Estimated by a model fitted to DFT

ML-r2SCAN+rVV10 predicts that hexagonal Ni$_{3}$N(10$\bar{1}$1) on orthorhombic GeSe(100) (remark: this method failed a lab check: work of separation) has a separation work of 2.63 J/m².
ML-r2SCAN+rVV10 gives cubic Mo$_{3}$Ga(110) on trigonal SiO$_{2}$(10$\bar{1}$1) (remark: this method failed a lab check: work of separation) a separation work of 3.14 J/m².
ML-r2SCAN+rVV10 gives cubic CaTe(100) on tetragonal SnO$_{2}$(100) a separation work of 0.64 J/m².
ML-r2SCAN+rVV10 predicts that cubic Cu$_{3}$Au(111) on trigonal CaMg$_{2}$N$_{2}$(0001) (remark: this method failed a lab check: work of separation) has a separation work of 1.38 J/m².
ML-r2SCAN+rVV10 gives fcc Pd(111) on orthorhombic V$_{3}$B$_{4}$(001) a separation work of 4.8 J/m².
ML-r2SCAN+rVV10 gives Pnma TiSi(210) on I41/amd Mo2N(101) a separation work of 3.88 J/m².
ML-r2SCAN+rVV10 predicts that Nb(110) bonded to SrF$_{2}$(110) (remark: this method failed a lab check: a work of adhesion's change between two substrates) has an ideal work of separation (W$_{sep}$) of 0.67 J/m².
ML-r2SCAN+rVV10 gives L10 MnPt(001) on orthorhombic Ir$_{2}$Si(001) a separation work of 4.14 J/m².
ML-r2SCAN+rVV10 gives hexagonal CuS(0001) on rhombohedral Ga$_{2}$O$_{3}$(0001) (remark: this method failed a lab check: work of separation) a separation work of 0.98 J/m².
ML-r2SCAN+rVV10 gives tetragonal Ta$_{3}$B$_{2}$(110) on trigonal BaMg$_{2}$P$_{2}$(10$\bar{1}$1) (remark: this method failed a lab check: work of separation) a separation work of 2.02 J/m².
ML-r2SCAN+rVV10 predicts that TiO$_{2}$(110) (P4$_{2}$/mnm) on cubic Xe(110) has a separation work of 0.14 J/m².
ML-r2SCAN+rVV10 gives tetragonal NbP(101) on trigonal IrGe$_{4}$(10$\bar{1}$1) a separation work of 2.54 J/m².
ML-r2SCAN+rVV10 gives Fm-3m HfB12(110) on P42/nmc ZrO2(100) (remark: this method failed a lab check: work of separation) a separation work of 2.89 J/m².
ML-r2SCAN+rVV10 gives tetragonal Pd$_{4}$Se(110) on CrB-type NiB(010) a separation work of 3.86 J/m².
ML-r2SCAN+rVV10 predicts that rhombohedral KLaTe$_{2}$(10$\bar{1}$4) on orthorhombic InS(010) has a separation work of 0.59 J/m².
ML-r2SCAN+rVV10 gives hexagonal C(0001) on monoclinic NbAs$_{2}$(20$\bar{1}$) a separation work of 0.42 J/m².
ML-r2SCAN+rVV10 predicts that P-3m1 PtSe2(0001) on P63/mmc K3As(0001) (remark: this method failed a lab check: work of separation) has a separation work of 0.56 J/m².
ML-r2SCAN+rVV10 gives β-YSF(0001) on orthorhombic Bi$_{2}$O$_{2}$S(021) a separation work of 0.97 J/m².
ML-r2SCAN+rVV10 gives Pm-3m TiRe(100) on P6/mmm ThNi2(10-10) a separation work of 5.49 J/m².
ML-r2SCAN+rVV10 gives tetragonal MnF$_{2}$(100) on orthorhombic MgSiN$_{2}$(100) a separation work of 1.87 J/m².
ML-r2SCAN+rVV10 gives L-Mg$_{2}$NF(001) on rhombohedral CuAlO$_{2}$(01$\bar{1}$2) a separation work of 1.37 J/m².
ML-r2SCAN+rVV10 predicts that MAX-phase Ti$_{2}$AlN(0001) on tetragonal BaNb$_{4}$O$_{6}$(001) has a separation work of 2.55 J/m².
ML-r2SCAN+rVV10 gives Pm-3m NbO(110) on Pnma Sr3SiO(100) (remark: this method failed a lab check: work of separation) a separation work of 1.74 J/m².
ML-r2SCAN+rVV10 gives tetragonal Hf$_{3}$Ge$_{2}$(110) on orthorhombic Li$_{2}$PdO$_{2}$(001) (remark: this method failed a lab check: work of separation) a separation work of 1.94 J/m².